These calculated values have been blurred a little, so none is exact

approximate hybrid DFT (HSE06) run on α-Al2O3 (R-3c, No. 167), complex of a vacancy on the Al sublattice and a vacancy on the O sublattice (VAl–VO) (remark: v_Al can rearrange into a lower defect) finished: binding energy (positive if they attract) (v_Al(-3) + v_O(+2) → v_Al–v_O(-1)) = 3.33 eV
approximate hybrid DFT (HSE06) run on Hf1 O4 Zr1 (Pc, No. 7), complex of a C atom occupying an O lattice site and a W atom occupying a Hf lattice site (CO–WHf), ordered arrangement of the alloy atoms finished: binding energy (positive if they attract) (between neutral defects) = 3.82 eV